A fitted model's guesses for known or invented materials.

## SrNi2As2 (I4/mmm)
ML-DFT (r2SCAN) results
ρλ along the worst axis: 18.3 ×10⁻¹⁶ Ω m²

## SrCo2 (Fd-3m)
ML-DFT (r2SCAN) results
vibrational Helmholtz free energy at 298 K: -41 meV atom⁻¹

## Zn2P2Se6 (#148)
ML-r²SCAN+rVV10 results
electron m* (∥ c): 0.47 m₀

## La6Mg2Ir6Se (#164)
ML-DFT (r2SCAN) results
average sound velocity: 1.87 km/s

## K2Ni4Pt3Se (#86)
ML-DFT (r2SCAN) results
imaginary part of the interband dielectric function at 1.5 eV: 22.2

## Cu6PTe5Br (#161)
ML-DFT (r2SCAN) results
C11: 81 GPa

## C24H20N4O4 (#33)
ML-DFT (r2SCAN) results
refractive index anisotropy (Δn): 0.353

## Ir3CuO (010) (#63)
ML-DFT (r2SCAN) results
isotropic part of the surface stress tensor (positive for tension): 2.06 N/m

## La6Mg12ScZn2Ir3 (#148)
ML-r²SCAN+rVV10 results
hyperbolic window width: 0.000 eV

## LaRuPt11 (#12)
ML-DFT (r2SCAN) results
DOS at the Fermi level: 0.97 per eV per atom

## TlCuHfS3 (#63)
ML-DFT (r2SCAN) results
strongest IR peak position: 138 cm-1

## Li5Y7 (#12)
ML-DFT (r2SCAN) results
theoretical density: 3.22 g/cc